Estimates, from a fitted model

# ML-estimated low-frequency dielectric constant; ML-estimated band gap [eV]; ML-estimated enthalpy of formation [eV/at.]; ML-estimated Debye temperature Θ_D [K]
MnTa4Ba3O14 | 33.2 2.79 -3.18 380
NdBS3O12 | 6.6 7.28 -2.11 380
YbNaP4O12 | 6.8 4.20 -2.76 440
Pb0.96Sr0.04Zr0.52Ti0.48O3 | 282 3.61 -2.63 310
YbDy2IO4 | 14.5 3.02 -3.50 280
CsNaCuSi4O10 | 5.8 3.47 -2.71 390
SrTi0.41Sn0.59O3 | 32.5 3.48 -2.94 510
Li0.4Ag1.6MoO4 | 9.7 3.10 -1.42 220